ML estimates for known or invented materials (not simulated directly):

With ML-HSE06 + spin-orbit coupling, we obtain for the interface of In<sub>0.6875</sub>Al<sub>0.0625</sub>Ga<sub>0.25</sub>P with Ge<sub>0.90625</sub>Si<sub>0.09375</sub> (substrate: Ge(110)) an estimated bandgap of In<sub>0.6875</sub>Al<sub>0.0625</sub>Ga<sub>0.25</sub>P of 1.8 eV.

Calculations on Pm-3m Ni3Si(111) on I-42m Cu2ZnGeSe4(103) with ML-r2SCAN+rVV10 with HSE06 band edges (remark: this method failed a lab check) yield a p-type Schottky barrier height of 0.6 eV.

Calculations on PdSeO<sub>4</sub> (palladium selenate) (space group Pnma, #62) (at T = 300 K) with ML-r2SCAN+U yield a lattice thermal conductivity at a grain size of 100 nm of 2.7 W/m-K.

With ML-DFT-r2SCAN, we obtain for Ca3HfSc4O11 (space group C2/m) an n-type DOS effective mass of 1.5 m_e.

Calculations on gallium-site gold in GaSr<sub>2</sub>GeN (space group P2<sub>1</sub>/m, #11) (growth conditions giving the lowest defect formation energy) with ML-r2SCAN with HSE06 band edges (remark: further charges may be stable) yield a ΔE<sub>f</sub>(q = +1) with the Fermi energy at the VBM of 1.1 eV.

With ML-DFT-r2SCAN, we obtain for P<sub>2</sub>RhCu (space group P4/mmm, #123) a mean imaginary part of the interband dielectric function from 800 to 2500 nm of 29.

Calculations on Ca<sub>2</sub>TiCrS<sub>6</sub> (calcium titanium chromium sulfide) (space group C2/m, #12) with ML-DFT-r2SCAN yield a cohesion energy of 4.6 eV atom⁻¹.

Calculations on MnAlCo6 (space group Cmmm) with ML-DFT-r2SCAN yield an rms band velocity at the Fermi level of 4.5 ×10⁵ m/s.

With ML-r2SCAN+rVV10 with HSE06 band edges, we obtain for the rock-salt MgO(100)/orthorhombic OsAs<sub>2</sub>(101) heterojunction a conduction band offset of MgO with respect to OsAs<sub>2</sub> of 3.3 eV.

With ML-DFT-r2SCAN, we obtain for Ba<sub>3</sub>CrC<sub>3</sub> (barium chromium carbide) (space group Pmma, #51) a reflectance at the dip minimum of 28 %.

With ML-DFT-r2SCAN, we obtain for Y<sub>3</sub>NiGe<sub>3</sub> (yttrium nickel germanide) (space group C2/m, #12) a width of the hyperbolic region of 0.00 eV.

Calculations on CaIn<sub>9</sub>Si<sub>2</sub> (calcium indium silicide) (space group I4<sub>1</sub>/amd, #141) with ML-DFT-r2SCAN yield a mean atomic volume of 26 Å³ per atom.

Calculations on RhFe<sub>2</sub>YSr<sub>2</sub>O<sub>7</sub> (space group Ima2, #46) with ML-r2SCAN+U yield a d ln μ/d ln V of the magnetic moment μ of 0.1.

Calculations on rhombohedral K6ZnAs2Te (space group No. 166) with ML-r2SCAN+rVV10 shifted to the HSE06 gap yield an absorption coefficient at 589 nm from direct transitions of 1 per μm.

With ML-DFT-r2SCAN, we obtain for Ca3PtGa3Ge2 (space group P-62m) a ρλ of 27 ×10⁻¹⁶ Ω m².

Calculations on amorphous Hf57Ta30Al13 oxide with ML-r2SCAN+rVV10 (remark: a learned potential made the glass) yield an average cation CN of 6.0.